Compound & Symmetry & Functional & Interband ε$_{2}$ at 1.25 eV \\
\hline
Y$_{6}$La$_{23}$In & Fm$\bar{3}$m, no. 225 & ML-r2SCAN & 42 \\
N3Mn2Fe & P4/mmm & ML-r2SCAN & 23 \\
Hf$_{5}$ScZn$_{5}$Ag$_{3}$ & P$\bar{4}$m2, no. 115 & ML-r2SCAN & 31 \\
Sc$_{4}$InTe$_{7}$ & P$\bar{3}$m1, no. 164 & ML-r2SCAN+rVV10 & 5.9 \\
HfAg3Fe2 & P4/mmm & ML-r2SCAN & 32 \\
Cu$_{2}$PdSn & P4/mmm, no. 123 & ML-r2SCAN & 13 \\
TmY$_{2}$Sb$_{3}$ & P$\bar{3}$m1, no. 164 & ML-r2SCAN+rVV10 & 14 \\
ZrRuBa$_{2}$ & Cmcm, no. 63 & ML-r2SCAN & 19 \\
BaMg$_{2}$Zn$_{12}$ & P4/mmm, no. 123 & ML-r2SCAN & 53 \\
Zn$_{2}$NiSn & Pmmn, no. 59 & ML-r2SCAN & 31 \\
NiCoGe2 & Amm2 & ML-r2SCAN & 28 \\
BaPt$_{2}$As$_{2}$ & P4/nmm, no. 129 & ML-r2SCAN & 19 \\
LaMg$_{2}$In$_{6}$ & P6/mmm, no. 191 & ML-r2SCAN & 43 \\
LaAuZn$_{2}$Ga & Imm2, no. 44 & ML-r2SCAN & 25 \\
Nb2B & C2/m & ML-r2SCAN & 34 \\
Pd$_{2}$Cu$_{9}$Au$_{2}$Zn$_{3}$Sb$_{2}$ & P4mm, no. 99 & ML-r2SCAN & 30 \\